Approximate values from a learned model:

When Sc2Co3In (P-3m1) is calculated with ML-r2SCAN meta-GGA, the vibrational free energy F_vib at T = 200 K is 15.4 meV atom⁻¹. When BaCrO4 (I4_1/amd) is calculated with ML-r2SCAN meta-GGA, the vibrational free energy F_vib at T = 200 K is 51.0 meV atom⁻¹. When ScRe4AgSe3S7 (Cccm) is calculated with ML-r2SCAN meta-GGA, the vibrational free energy F_vib at T = 200 K is 22.7 meV atom⁻¹. When Ca18Zr3Np2C2O34 (C2/m) is calculated with ML-r2SCAN meta-GGA, the vibrational free energy F_vib at T = 200 K is 55.3 meV atom⁻¹. We ran ML-r2SCAN meta-GGA on Zr10Si8Sn3As2S8O5 (P-1) and found that its vibrational free energy F_vib at T = 200 K is 32.7 meV atom⁻¹. We ran ML-r2SCAN meta-GGA on BaIr2As2 (P4/mmm) and found that its vibrational free energy F_vib at T = 200 K is -4.9 meV atom⁻¹. When FeAl2O4 (I41/amd) is calculated with ML-r²SCAN+U, the vibrational free energy F_vib at T = 200 K is 75.8 meV atom⁻¹. When CoMnS2 (I-42d) is calculated with ML-r2SCAN meta-GGA, the vibrational free energy F_vib at T = 200 K is 20.2 meV atom⁻¹. We ran ML-r2SCAN meta-GGA on Ba4Mn6F19 (I23) and found that its vibrational free energy F_vib at T = 200 K is 20.9 meV atom⁻¹. When Cd3TeS2 (Fdd2) is calculated with ML-r²SCAN+rVV10, the vibrational free energy F_vib at T = 200 K is -6.5 meV atom⁻¹. We ran ML-r2SCAN meta-GGA on PbEr2S4 (Pnma) and found that its vibrational free energy F_vib at T = 200 K is 0.8 meV atom⁻¹. When Li4SrCaSi2O8 (Pbcm) is calculated with ML-r2SCAN meta-GGA, the vibrational free energy F_vib at T = 200 K is 74.7 meV atom⁻¹. We ran ML-r2SCAN meta-GGA on ScCu3B2 (P6_422) and found that its vibrational free energy F_vib at T = 200 K is 42.6 meV atom⁻¹. When La6Sb4S12Te3 (Fd-3m) is calculated with ML-r2SCAN meta-GGA, the vibrational free energy F_vib at T = 200 K is -0.4 meV atom⁻¹. We ran ML-r2SCAN meta-GGA on ZnGa4O7 (C2/c) and found that its vibrational free energy F_vib at T = 200 K is 58.0 meV atom⁻¹. We ran ML-r2SCAN meta-GGA on BaMgV2O7 (P2_1/c) and found that its vibrational free energy F_vib at T = 200 K is 58.0 meV atom⁻¹.